Surrogate-model predictions

When a Te–Mg defect pair (Te_N–Mg_Si) in sinoite (disilicon dinitride oxide) is calculated with estimated hybrid DFT (HSE06), the E_b for (Mg_Si-Te_N)⁺ from Mg_Si⁰ + Te_N⁺ (positive = bound) is 3.16 eV.

We ran ML-estimated hybrid DFT (HSE06) on a Cu–Ga defect pair (Cuᵢ–Ga_Zr) in baddeleyite (zirconium dioxide) and found that its E_b for neutral pair from neutral constituents (positive = bound) is 4.77 eV.

When Ta on Al's site next to interstitial H in alpha-Al2O3 (R-3c) is calculated with ML-estimated hybrid DFT (HSE06), the E_b for (Ta_Al-Hᵢ)⁺ from Ta_Al⁰ + Hᵢ⁺ (positive = bound) is 2.34 eV.

When Ga on B's site next to Si on B's site in h-BN (P63/mmc) is calculated with estimated hybrid DFT (HSE06), the E_b for (Ga_B-Si_B)⁺ from Ga_B⁰ + Si_B⁺ (positive = bound) is 0.15 eV.